Surrogate-model predictions

P6222 TaGe2(10-10) on P4/mmm NbIr(101) by ML-predicted r2SCAN+rVV10 -> work of separation 3.67 J/m²
F-43m SiC(110) on P63mc MgTe(10-10) by ML-predicted r2SCAN+rVV10 -> work of separation 1.11 J/m²
hexagonal Zr₃Al₃C₅(0001) on a hexagonal Li₃As(0001) substrate by ML-predicted r2SCAN+rVV10 (remark: this method failed a lab check: work of separation) -> work of separation 1.02 J/m²
cubic NiAl(110) on an orthorhombic Cu₂SnTe₃(010) substrate by ML-predicted r2SCAN+rVV10 -> work of separation 1.25 J/m²